Estimated by a model fitted to DFT

{"formula": "antifluorite K₂Te(110)/cubic CdTe(110) interface", "xc": "estimated r2SCAN+rVV10", "separation work [J m-2]": 0.43}
{"formula": "half-Heusler VFeSb(110)/cubic PbTiO₃(100) interface", "xc": "estimated r2SCAN+rVV10", "separation work [J m-2]": 1.69}
{"formula": "fcc Co(110)/cubic ZrO₂(111) interface", "xc": "estimated r2SCAN+rVV10", "remark": "this method failed a lab check: work of separation", "separation work [J m-2]": 1.35}
{"formula": "D03 LaMg₃(110)/cubic VH₂(110) interface", "xc": "estimated r2SCAN+rVV10", "separation work [J m-2]": 2.35}
{"formula": "tetragonal Mo₅Si₃(100)/cubic KCl(100) interface", "xc": "estimated r2SCAN+rVV10", "remark": "this method failed a lab check: work of separation", "separation work [J m-2]": 0.78}
{"formula": "P6/mmm VB2(10-12) on Fd-3m Ti2C(110)", "xc": "estimated r2SCAN+rVV10", "separation work [J m-2]": 4.23}
{"formula": "tetragonal BaNb₇O₉(001)/cubic BAs(100) interface", "xc": "estimated r2SCAN+rVV10", "remark": "this method failed a lab check: work of separation", "separation work [J m-2]": 1.35}
{"formula": "R-3m NaInS2(10-14) on I41/amd TiO2(112)", "xc": "estimated r2SCAN+rVV10", "separation work [J m-2]": 0.73}